| Compound | Symmetry | System | Functional | Remark | Result |
|---|---|---|---|---|---|
| Sr3Mo2O9 | No. 15 | neutral oxygen vacancy defect (Vac_O), O-rich | ML-HSE06 | - | E_form 3.7 eV |
| amorphous Ga19Sb10Te71 | - | - | ML-r²SCAN+D3 | a learned potential made the glass | energy of formation -0.1 eV/atom |